According to ML-HSE06, amorphous SrTaAlTiOx (Sr:Ta:Al:Ti = 34:34:20:12) (remark: a learned potential made the glass) has a predicted gap with tail states of 4.8 eV.

At the ML-r2SCAN level, amorphous Ge-O-N (N/(N+O) = 0.13) (remark: a learned potential made the glass) shows a predicted gap with tail states of 2.9 eV.

At the ML-r2SCAN level, amorphous As58La35Ti7 oxide (remark: a learned potential made the glass) shows a predicted gap with tail states of 3.5 eV.

At the ML-HSE06 level, amorphous Si-Mg-O-N (cation ratio Si:Mg = 96:4, N/(N+O) = 0.16) (remark: a learned potential made the glass) shows a predicted gap with tail states of 5.0 eV.

According to ML-HSE06, amorphous Si–As–Sb–Te (19 at.% Si, 6 at.% As, 8 at.% Sb and 67 at.% Te) (remark: a learned potential made the glass) has a predicted gap without tail states of 1.5 eV.

At the ML-HSE06 level, amorphous Si90La5Al5 oxynitride with 9% N (remark: a learned potential made the glass) shows a predicted gap with tail states of 5.1 eV.

According to ML-r²SCAN+D3, amorphous Ge–Si–Te–Se (20 at.% Ge, 6 at.% Si, 56 at.% Te and 18 at.% Se) (remark: a learned potential made the glass) has a predicted gap without tail states of 1.1 eV.

According to ML-r2SCAN, amorphous AlGeOx (Al:Ge = 51:49) (remark: a learned potential made the glass) has a predicted gap with tail states of 3.7 eV.

According to ML-r2SCAN, amorphous Si-Y-Ta-O-N (cation ratio Si:Y:Ta = 63:26:11, N/(N+O) = 0.12) (remark: a learned potential made the glass) has a predicted gap with tail states of 3.5 eV.

At the ML-HSE06 level, amorphous P–Se (23 at.% P and 77 at.% Se) (remark: a learned potential made the glass) shows a predicted gap without tail states of 2.2 eV.

At the ML-HSE06 level, amorphous SiAlLaOx (Si:Al:La = 45:38:17) (remark: a learned potential made the glass) shows a predicted gap with tail states of 5.6 eV.

At the ML-HSE06 level, amorphous Si-Y-Mg-O-N (cation ratio Si:Y:Mg = 42:35:23, N/(N+O) = 0.32) (remark: a learned potential made the glass) shows a predicted gap with tail states of 4.2 eV.

According to ML-r2SCAN, amorphous Si-Y-O-N (cation ratio Si:Y = 74:26, N/(N+O) = 0.29) (remark: a learned potential made the glass) has a predicted gap with tail states of 3.7 eV.

At the ML-r2SCAN level, amorphous SiScYOx (Si:Sc:Y = 51:45:4) (remark: a learned potential made the glass) shows a predicted gap with tail states of 4.3 eV.

According to ML-HSE06, amorphous As–Se (45 at.% As and 55 at.% Se) (remark: a learned potential made the glass) has a predicted gap without tail states of 2.2 eV.

At the ML-HSE06 level, amorphous Ga–Ge–S (24 at.% Ga, 27 at.% Ge and 49 at.% S) (remark: a learned potential made the glass) shows a predicted gap without tail states of 2.3 eV.

According to ML-r²SCAN+D3, amorphous Si19Ge5Te76 (remark: a learned potential made the glass) has a predicted gap without tail states of 1.1 eV.

At the ML-r2SCAN level, amorphous Si58Sc33La9 oxide (remark: a learned potential made the glass) shows a predicted gap with tail states of 4.3 eV.

According to ML-r²SCAN+D3, amorphous Ge–Si–Te–S (12 at.% Ge, 6 at.% Si, 47 at.% Te and 35 at.% S) (remark: a learned potential made the glass) has a predicted gap without tail states of 1.3 eV.

According to ML-r2SCAN, amorphous Si-Sr-Ti-O-N (cation ratio Si:Sr:Ti = 49:41:10, N/(N+O) = 0.14) (remark: a learned potential made the glass) has a predicted gap with tail states of 2.8 eV.

According to ML-HSE06, amorphous AlSrSiOx (Al:Sr:Si = 50:35:15) (remark: a learned potential made the glass) has a predicted gap with tail states of 5.0 eV.

At the ML-HSE06 level, amorphous Si-Ta-Sc-O-N (cation ratio Si:Ta:Sc = 88:10:2, N/(N+O) = 0.39) (remark: a learned potential made the glass) shows a predicted gap with tail states of 3.5 eV.

According to ML-HSE06, amorphous S58Nb38Ti4 oxynitride with 10% N (remark: a learned potential made the glass) has a predicted gap with tail states of 3.5 eV.

At the ML-HSE06 level, amorphous Se43Al34Ta23 oxide (remark: a learned potential made the glass) shows a predicted gap with tail states of 4.6 eV.

According to ML-r2SCAN, amorphous Si-La-Sc-O-N (cation ratio Si:La:Sc = 57:28:15, N/(N+O) = 0.2) (remark: a learned potential made the glass) has a predicted gap with tail states of 3.5 eV.

At the ML-r²SCAN+D3 level, amorphous Ga–Ge–Te (26 at.% Ga, 18 at.% Ge and 56 at.% Te) (remark: a learned potential made the glass) shows a predicted gap without tail states of 1.2 eV.

According to ML-r2SCAN, amorphous Si93Sc7 oxide (remark: a learned potential made the glass) has a predicted gap with tail states of 5.0 eV.

According to ML-r2SCAN, amorphous Si46Ta43Mg11 oxide (remark: a learned potential made the glass) has a predicted gap with tail states of 3.8 eV.

At the ML-r2SCAN level, amorphous Ga-O-N (N/(N+O) = 0.36) (remark: a learned potential made the glass) shows a predicted gap with tail states of 2.3 eV.

According to ML-HSE06, amorphous La-Si-O-N (cation ratio La:Si = 67:33, N/(N+O) = 0.24) (remark: a learned potential made the glass) has a predicted gap with tail states of 4.0 eV.

At the ML-r2SCAN level, amorphous Al-Y-Si-O-N (cation ratio Al:Y:Si = 51:26:23, N/(N+O) = 0.4) (remark: a learned potential made the glass) shows a predicted gap with tail states of 3.2 eV.

At the ML-r2SCAN level, amorphous Y-Si-O-N (cation ratio Y:Si = 53:47, N/(N+O) = 0.08) (remark: a learned potential made the glass) shows a predicted gap with tail states of 4.0 eV.